Source of all values: a machine-learned model estimating the named method's output, not calculations or measurements. Some random noise has been added.

What does estimated HSE06 give for the neutral-state binding energy of an extra vanadium atom between lattice sites and a single Na atom replacing Ge in adjacent positions in the SiGe, ordered as zinc blende (the real alloy is random) lattice? about 2.8 eV.
Based on estimated HSE06, the neutral-pair binding energy for the nearest-neighbour pair of W substituting for Ge and an interstitial Al atom in SiGe, ordered as zinc blende (the real alloy is random) is estimated at 2.58 eV.
Estimated HSE06 puts the neutral-pair binding energy for W at an interstitial site immediately neighbouring one Pd atom in an interstitial position in SiGe, ordered as zinc blende (the real alloy is random) at 0.56 eV.
Evaluating the overall binding energy for a monovacancy with one Sn and two Al substituted in its first shell in silicon (remark: all defects neutral) with estimated HSE06 gives 3.39 eV.
Evaluating the pair binding energy for Si containing a single Ba atom replacing Si and Ni on the Si sublattice as nearest neighbours (remark: all defects neutral) with estimated HSE06 gives about 2.1 eV.
With the estimated HSE06 functional, the binding energy (neutral pair relative to its separate neutral parts, positive if bound) for a complex of La at a site normally held by Si and substitutional N on the Ge site at nearest-neighbour separation in SiGe, ordered as zinc blende (the real alloy is random) works out to 3.71 eV.
